formula & theory & free energy of grain boundary segregation [eV] \\
\hline
Cu with As in solid solution (500 K) & ML-r2SCAN meta-GGA & -0.62 \\
Ag with In in solid solution (850 K) & ML-r2SCAN meta-GGA & -0.11 \\
W with Hg in solid solution (800 K) & ML-r2SCAN meta-GGA & -1.73 \\
Al with V in solid solution (900 K) & ML-r2SCAN meta-GGA & -0.21 \\
B impurity in HCP Co at T = 450 K & ML-r2SCAN meta-GGA & -1.32 \\
Al with Fe in solid solution (450 K) & ML-r2SCAN meta-GGA & -0.36 \\
Cu with P in solid solution (750 K) & ML-r2SCAN meta-GGA & -0.84 \\
Rh impurity in HCP Co at T = 800 K & ML-r2SCAN meta-GGA & -0.18 \\
Al with Ga in solid solution (900 K) & ML-r2SCAN meta-GGA & -0.24 \\
Ni with V in solid solution (800 K) & ML-r2SCAN meta-GGA & -0.18 \\
Br in Al at 500 K & ML-r2SCAN meta-GGA & -1.64 \\
Al with Sn in solid solution (700 K) & ML-r2SCAN meta-GGA & -0.66 \\